Machine-learning estimates, not calculations

ML-estimated DFT (r2SCAN) predicts that interstitial gallium (Ga_i) diffusion in diamond-cubic Ge (charge state 0) has a migration barrier of 0.86 eV.

estimated hybrid DFT (HSE06) predicts that the hydrogen interstitial adjacent to a hafnium dopant on a strontium site (H_i–Hf_Sr) in tetragonal SrTiO3 has a binding energy (positive if they attract) (between neutral defects) of 0.23 eV.

estimated hybrid DFT (HSE06) predicts that Pd migration by the interstitial mechanism in GaAs (space group F-43m) (zinc-blende, charge +1) has a migration barrier of 0.28 eV.

surrogate hybrid DFT (HSE06) predicts that a magnesium dopant on a molybdenum site adjacent to a fluorine dopant on a sulfur site (MgMo–FS) in 2H-MoS2 (space group P6_3/mmc, hexagonal) has a binding energy (positive if they attract) (F_S(+1) + Mg_Mo(-1) → F_S–Mg_Mo(0)) of 1.84 eV.

ML-estimated hybrid DFT (HSE06) gives substitutional indium adjacent to substitutional silver (InSi–AgSi) in diamond cubic Si a binding energy (positive if they attract) (Ag_Si(+1) + In_Si(-1) → Ag_Si–In_Si(0)) of 1.37 eV.

ML-hybrid DFT (HSE06) gives the fluorine interstitial adjacent to the copper interstitial (F_i–Cu_i) in corundum (Al2O3) a binding energy (positive if they attract) (Cu_i(+1) + F_i(-1) → Cu_i–F_i(0)) of 0.82 eV.

ML-predicted hybrid DFT (HSE06) predicts that an indium dopant on a silicon site adjacent to a carbon dopant on a silicon site (InSi–CSi) in β-Si3N4 has a binding energy (positive if they attract) (Fermi level at the conduction band's bottom) of -1.06 eV.

ML-estimated DFT (r2SCAN) gives nitrogen-vacancy-assisted migration of nitrogen-site niobium in rock-salt ZrN a migration barrier of 3.86 eV.

ML-DFT (r2SCAN) predicts that zinc-vacancy-assisted migration of zinc-site potassium in wurtzite ZnO (charge state -3) has a migration barrier of 1.47 eV.

estimated DFT (r2SCAN) predicts that calcium-vacancy-assisted migration of calcium-site niobium in fluorite-type CaF2 (charge state -1) has a migration barrier of 2.6 eV.

surrogate hybrid DFT (HSE06) predicts that a niobium dopant on a lanthanum site adjacent to an indium dopant on an aluminum site (NbLa–InAl) in rhombohedral perovskite LaAlO3 has a binding energy (positive if they attract) (between neutral defects) of 0.26 eV.

ML-predicted hybrid DFT (HSE06) gives the cobalt interstitial adjacent to a sulfur dopant on an oxygen site (Co_i–S_O) in monoclinic HfO2 a binding energy (positive if they attract) (between neutral defects) of 0.44 eV.

ML-estimated hybrid DFT (HSE06) predicts that the fluorine interstitial adjacent to a silicon dopant on a tin site (F_i–Si_Sn) in rutile SnO2 has a binding energy (positive if they attract) (between neutral defects) of 0.76 eV.

ML-hybrid DFT (HSE06) gives a scandium dopant on a boron site adjacent to a beryllium dopant on a boron site (ScB–BeB) in h-BN (remark: shallow levels aren't counted) a transition level above valence band (+1/0) of 0.39 eV.

ML-hybrid DFT (HSE06) gives a sulfur dopant on a carbon site adjacent to a palladium dopant on a silicon site (SC–PdSi) in 4H-SiC a binding energy (positive if they attract) (Pd_Si(0) + S_C(+2) → Pd_Si–S_C(+2)) of 0.71 eV.

estimated DFT (r2SCAN) predicts that interstitial bismuth (Bi_i) diffusion in orthorhombic YF3 (charge state +5) has a migration barrier of 2.5 eV.

ML-predicted hybrid DFT (HSE06) gives a rhenium dopant on a tungsten site adjacent to a rhenium dopant on a tungsten site (ReW–ReW) in 2H-WSe2 a binding energy (positive if they attract) (Re_W(0) + Re_W(0) → Re_W–Re_W(0)) of 0.47 eV.

ML-hybrid DFT (HSE06) predicts that a native oxygen interstitial adjacent to a barium dopant on an indium site (O_i–Ba_In) in bixbyite In2O3 (remark: shallow levels aren't counted) has a transition level above valence band (0/-1) of 1.58 eV.

ML-predicted hybrid DFT (HSE06) predicts that the hydrogen interstitial adjacent to a sulfur dopant on an oxygen site (H_i–S_O) in m-ZrO2 has a binding energy (positive if they attract) (Fermi level at mid-gap) of 0.31 eV.

estimated DFT (r2SCAN) predicts that Sn migration by the interstitial mechanism in InGaAs2 (space group P-4m2) (ordered zinc-blende, charge 0) has a migration barrier of 0.61 eV.

ML-estimated hybrid DFT (HSE06) predicts that a tantalum dopant on a zirconium site adjacent to a scandium dopant on a hafnium site (TaZr–ScHf) in ordered Hf0.5Zr0.5O2 (space group Pc, monoclinic) (an ordered alloy) has a binding energy (positive if they attract) (Sc_Hf(-1) + Ta_Zr(-3) → Sc_Hf–Ta_Zr(-4)) of -0.27 eV.

ML-predicted hybrid DFT (HSE06) predicts that a native oxygen interstitial adjacent to an yttrium dopant on an indium site (O_i–Y_In) in InGaZnO4 (indium gallium zinc oxide) (space group P2/m, monoclinic) (an ordered alloy) has a binding energy (positive if they attract) (between neutral defects) of 0.32 eV.

ML-hybrid DFT (HSE06) gives a fluorine dopant on an oxygen site adjacent to a boron dopant on a tin site (FO–BSn) in romarchite (SnO) a binding energy (positive if they attract) (B_Sn(+1) + F_O(+1) → B_Sn–F_O(+2)) of 0.24 eV.

surrogate DFT (r2SCAN) gives zinc-vacancy-assisted migration of zinc-site tin in zinc-blende ZnSe (charge state 0) a migration barrier of 1.64 eV.